Estimated by a model fitted to DFT

1. face-centered cubic Ag(110)/rhombohedral CuRhO2(10-14) stack: ML-estimated r²SCAN+rVV10 (remark: this method failed a lab check: work of separation) work of separation 1.85 J/m²